{"formula": "hexagonal Dy(10-10) on tetragonal K2PdCl4(100)", "xc": "ML-r2SCAN+rVV10 with HSE06 band edges", "remark": "this method failed a lab check; 4f levels left out", "Schottky barrier to the conduction band [eV]": 0.48}
{"formula": "TiSi2(010) (Cmcm) on half-Heusler NdPdBi(100)", "xc": "ML-r2SCAN+rVV10 with HSE06 band edges", "remark": "this method failed a lab check; 4f levels left out", "Schottky barrier to the conduction band [eV]": 0.28}
{"formula": "hexagonal YGa2(0001) on cubic SrO(100)", "xc": "ML-r2SCAN+rVV10 with HSE06 band edges", "remark": "this method failed a lab check", "Schottky barrier to the conduction band [eV]": 0.75}
{"formula": "Fm-3m LuS(100) on Fm-3m CaO(100)", "xc": "ML-r2SCAN+rVV10 with HSE06 band edges", "remark": "this method failed a lab check", "Schottky barrier to the conduction band [eV]": 0.83}
{"formula": "hexagonal La10Si8O3(10-10) on cubic Lu2Ti2O7(100)", "xc": "ML-r2SCAN+rVV10 with HSE06 band edges", "remark": "this method failed a lab check", "Schottky barrier to the conduction band [eV]": 0.46}
{"formula": "fcc Ag(110) on cubic GaP(110)", "xc": "ML-r2SCAN+rVV10 with HSE06 band edges", "remark": "this method failed a lab check", "Schottky barrier to the conduction band [eV]": 1.37}
{"formula": "Pu2C3-type Y2C3(100) on tetragonal PbTiO3(100)", "xc": "ML-r2SCAN+rVV10 with HSE06 band edges", "remark": "this method failed a lab check", "Schottky barrier to the conduction band [eV]": 0.19}
{"formula": "P63/mmc NiSb(10-10) on P4/nmm BaHfN2(001)", "xc": "ML-r2SCAN+rVV10 with HSE06 band edges", "remark": "this method failed a lab check", "Schottky barrier to the conduction band [eV]": 1.58}
{"formula": "tetragonal Sn(110) on cubic BaZrO3(100)", "xc": "ML-r2SCAN+rVV10 with HSE06 band edges", "remark": "this method failed a lab check", "Schottky barrier to the conduction band [eV]": 1.52}
{"formula": "trigonal Ni2In3(01-11) on trigonal HfS2(0001)", "xc": "ML-r2SCAN+rVV10 with HSE06 band edges", "remark": "this method failed a lab check", "Schottky barrier to the conduction band [eV]": 0.24}
{"formula": "trigonal TiSe2(0001) on hexagonal InGaO3(0001)", "xc": "ML-r2SCAN+rVV10 with HSE06 band edges", "remark": "this method failed a lab check", "Schottky barrier to the conduction band [eV]": 0.89}
{"formula": "tetragonal Ta5Si3(110) on tetragonal HfO2(001)", "xc": "ML-r2SCAN+rVV10 with HSE06 band edges", "remark": "this method failed a lab check", "Schottky barrier to the conduction band [eV]": 1.68}